The following values are all machine-learning estimates of the named functional's results, rather than calculations or measurements. Some random noise has been added.

With ML-estimated HSE06, the incremental interstitial binding energy for an interstitial Co atom added to the vacancy-dopant cluster BV in germanium (remark: all defects neutral) is about 3.7 eV.
This section concerns the B interstitial and one Ta atom in an interstitial position in adjacent positions in the silicon lattice, whose defect binding energy (pair and separate parts all uncharged, positive means bound) in ML-estimated HSE06 is 1.6 eV.
Density functional theory with ML-estimated HSE06 puts the total neutral-cluster binding energy for the vacancy-dopant cluster PMgV in Ge at about 3.56 eV.
For the pair stabilization energy (energy saved by combining two neutral defects into a neutral complex) for substitutional Mg on the Si site directly beside the Mg_Si substitutional defect in silicon, the ML-estimated HSE06 value is 1.8 eV.
The total binding energy (fully separated minus clustered, neutral charge states throughout) obtained with ML-estimated HSE06 for a vacant site bordered by one As and three Se in substitutional positions in germanium is about 7.9 eV.
The ML-estimated HSE06 functional places the total binding energy (neutral cluster relative to all its separate neutral parts, positive if bound) for a complex of one vacancy and two Mg and two N on adjoining lattice sites in germanium at 4.5 eV.
What does ML-estimated HSE06 give for the attachment energy (one extra neutral interstitial joining a neutral cluster, positive if bound) of the O_i defect added to a vacant site bordered by three S in substitutional positions in Si (Fd-3m)? 1.46 eV.
The ML-estimated HSE06 number for the association energy (energy released on pairing, with all species neutral) of a complex of a single Sn atom replacing Si and the H-on-Si substitution at nearest-neighbour separation in SiGe is about 0.5 eV.
